formula	space group	case	theory	remark	result
CoGeSm	P4/nmm	-	ML-DFT (r2SCAN)	-	shear modulus μ 51 GPa
BaBe13(100) surface	Fm-3c	-	ML-DFT (r2SCAN)	-	surface energy γ 1.57 J/m²
CaGa2Ge2O8	C2/c	-	ML-DFT (r2SCAN)	-	static dielectric constant ε_0 8.2
Cl5MgNa2Rb	Immm	-	ML-hybrid DFT (HSE06)	-	predicted band gap 6.11 eV
Fm-3m RbBr(110) on Pm-3m SrTiO3(100)	-	-	ML-r²SCAN+rVV10 with HSE06 band edges	-	valence band offset E_v(RbBr) − E_v(SrTiO3) 0.32 eV
Au3Ir2CuSn3	P-6	-	ML-DFT (r2SCAN)	-	plasma energy ħω_p 4.26 eV
amorphous Sb92La8 oxynitride with 22% N	-	-	ML-DFT (r2SCAN)	a learned potential made the glass	form. energy -1.50 eV per atom
P63/mmc Sr(10-10) on R-3m NaTlO2(10-11)	-	-	ML-r²SCAN+rVV10	this method failed a lab check	W_sep 3.26 J/m²
monolayer GaTe on Ca2N	-	-	ML-r²SCAN+rVV10 with HSE06 band edges	this method failed a lab check	n-type Schottky barrier height 0.48 eV
Sr2Ti3Ag3AsO12	P3m1	at 300 K	ML-r²SCAN+U	-	isotopically pure κ_ph 1.79 W/(m K)
interface between YSn3 and Ge(111)	-	-	ML-r²SCAN with HSE06 band edges	this method failed a lab check	n-type Schottky barrier height 0.39 eV
BaZr(BO3)2	R-3c	-	ML-r²SCAN+rVV10	-	bulk elastic modulus 106 GPa
GdAg3Br6	C2	-	ML-r²SCAN+rVV10	-	enthalpy of formation -1.05 eV per atom
AgNbO3/Y0.5Bi0.5Al0.25Sc0.75O3 on a (001) SrTiO3 substrate	-	-	an ML model of a dielectric-dependent hybrid + SOC	this method failed a lab check	conduction band offset E_c(Y0.5Bi0.5Al0.25Sc0.75O3) − E_c(AgNbO3) 2.05 eV
AuSb2 on GaN(10-10)	-	-	ML-DFT (r2SCAN)	-	interfacial energy 1.53 J/m²
HfW2 on O-terminated diamond(110)	-	-	ML-r²SCAN with HSE06 band edges	this method failed a lab check	n-type Schottky barrier height 3.29 eV